Surrogate-model predictions

Immm V3B4(001) on P63/mmc Cr2AlC(10-10) | surrogate r²SCAN+rVV10 | work per unit area to separate the interface into two free surfaces: 3.72 J/m²
IrGe(011) grown on YAlO₃(001) | surrogate r²SCAN+rVV10 (remark: this method failed a lab check: work of separation) | work per unit area to separate the interface into two free surfaces: 1.28 J/m²
Rh(001)/VN(001) interface | surrogate r²SCAN+rVV10 (remark: this method has passed no lab check, and failed one on pairs that react) | reversible work per unit area to separate the interface into two free surfaces: 2.9 J/m²
Au(111) grown on CsCuO(110) | surrogate r²SCAN+rVV10 (remark: this method failed a lab check: work of separation) | work per unit area to separate the interface into two free surfaces: 0.53 J/m²
Si(100) grown on SnS(100) | surrogate r²SCAN+rVV10 | work per unit area to separate the interface into two free surfaces: 0.84 J/m²
Sr₂GeSe₄(010) grown on BaF₂(110) | surrogate r²SCAN+rVV10 | work per unit area to separate the interface into two free surfaces: 0.57 J/m²
Y₃Ge₄(001) grown on Nb₅Si₃(100) | surrogate r²SCAN+rVV10 | work per unit area to separate the interface into two free surfaces: 2.68 J/m²
Pm-3m SmRh(110) on R-3m MoB2(10-11) | surrogate r²SCAN+rVV10 | work per unit area to separate the interface into two free surfaces: 3.62 J/m²
Fm-3m K2PdCl6(111) on R-3m Ba2NF(01-12) | surrogate r²SCAN+rVV10 | work per unit area to separate the interface into two free surfaces: 1.05 J/m²
Pnma HfSi(110) on F-43m GaP(100) | surrogate r²SCAN+rVV10 (remark: this method failed a lab check: work of separation) | work per unit area to separate the interface into two free surfaces: 1.91 J/m²
K₃Sb(101̄0) grown on tetragonal ZrO₂(101) | surrogate r²SCAN+rVV10 | work per unit area to separate the interface into two free surfaces: 0.44 J/m²
CoGa₃(001) grown on Ti₂C(100) | surrogate r²SCAN+rVV10 | work per unit area to separate the interface into two free surfaces: 3.15 J/m²
Cu₃Sn(001) grown on Ba₂ZnN₂(001) | surrogate r²SCAN+rVV10 (remark: this method failed a lab check: work of separation) | work per unit area to separate the interface into two free surfaces: 1.27 J/m²
P63/mmc Ti3Al(0001) on Fm-3m Pd(100) | surrogate r²SCAN+rVV10 | work per unit area to separate the interface into two free surfaces: 5.39 J/m²
Co₂MnSn(100) grown on FeAl₃Si₂(001) | surrogate r²SCAN+rVV10 | work per unit area to separate the interface into two free surfaces: 4.57 J/m²
K(110) grown on cubic TaN(100) | surrogate r²SCAN+rVV10 | work per unit area to separate the interface into two free surfaces: 0.52 J/m²
P-6m2 MoC(11-20) on P42/mnm TaO2(110) | surrogate r²SCAN+rVV10 | work per unit area to separate the interface into two free surfaces: 2.12 J/m²
ZrSiSe(001) grown on LiPb(112̄0) | surrogate r²SCAN+rVV10 | work per unit area to separate the interface into two free surfaces: 0.63 J/m²
CuTe(001) grown on LaRu₂(110) | surrogate r²SCAN+rVV10 | work per unit area to separate the interface into two free surfaces: 1.87 J/m²
TaSi₂(0001) grown on ScAlN₂(010) [wurtzite (10-10)] | surrogate r²SCAN+rVV10 (remark: this method failed a lab check: work of separation) | work per unit area to separate the interface into two free surfaces: 2.4 J/m²
IrO₂(100) grown on GaS(0001) | surrogate r²SCAN+rVV10 (remark: this method failed a lab check: work of separation) | work per unit area to separate the interface into two free surfaces: 0.38 J/m²
Ta₆S(100) grown on Ge₂ON₂(110) | surrogate r²SCAN+rVV10 (remark: this method failed a lab check: work of separation) | work per unit area to separate the interface into two free surfaces: 3.13 J/m²
KLaTe₂(101̄4) grown on AgSbF₆(100) | surrogate r²SCAN+rVV10 | work per unit area to separate the interface into two free surfaces: 0.93 J/m²
CuZn(110)/MoN-terminated MoN(112̄0) interface | surrogate r²SCAN+rVV10 (remark: this method has passed no lab check, and failed one on pairs that react) | reversible work per unit area to separate the interface into two free surfaces: 2.63 J/m²